Provenance: each value below was estimated by a machine-learned model emulating the named method, and none was calculated or measured. Some random noise has been added.

The ML-predicted HSE data give the binding energy Eb for neutral pair from neutral constituents (positive = bound) for a complex of the Li interstitial and the F interstitial in germanium as 1.34 eV.
Result for an interstitial Nb atom where Au meets Si(111) (remark: an idealized interface), ML-predicted r²SCAN level, segregation energy (final minus initial energy as the dopant leaves the semiconductor interior for the best interface site): -1.7 eV.
ML-predicted r²SCAN predicts the interface segregation energy for Ge at a site normally held by Si at the Si(110) face beneath a layer of RhSi (remark: an idealized interface) to be -0.11 eV.
For a system consisting of a film of Nb(110) on N-terminated ε-Fe2N-structured Ta2N(-12-11) with an amount of S equivalent to 1.00 ML at the interface (remark: this method has passed no lab check, and failed one on pairs that react), the ML-predicted r²SCAN+rVV10 relaxed work of adhesion is 2.12 J m-2.
Result for a defect pair of the oxygen interstitial and the vanadium interstitial in zincblende Si₀.₅Ge₀.₅ (F-43m, #216, alloy in an ordered configuration), ML-predicted HSE level, pair binding energy (neutral defects, positive means attraction): 0.6 eV.
Evaluating the interfacial work of separation (both surfaces relaxed, impurity retained by the one that binds it more strongly) for Cu(001) on N-terminated TaN(0001) (tungsten carbide type) with F at 0.19 monolayer coverage between them (remark: not checked against measurements) with ML-predicted r²SCAN gives 1.4 J m-2.
For a complex of Si on the Sn site and the B interstitial in rutile SnO2, the Eb for neutral pair from neutral constituents (energy released on pairing) at the ML-predicted HSE level of theory is 1.46 eV.
What does ML-predicted HSE give for the pair binding energy (positive means attraction) for neutral defects of a complex of silicon substituting for arsenic and the tantalum interstitial in zinc-blende gallium(III) arsenide (F$\bar{4}$3m)? 2.0 eV.
Checked the ML-predicted HSE binding energy of the complex for neutral pair from neutral constituents (energy cost of separating the pair) for the Au_{Si}–Oᵢ pair in alpha-quartz SiO₂ (P3₂21) and got 1.9 eV.
In ML-predicted HSE, the binding energy E$_b$ for neutral defects (energy cost of separating the pair) associated with a Cd–Ag defect pair (Cd$_{Zr}$–Ag$_{i}$) in zircon (ZrSiO$_4$) is 5.6 eV.
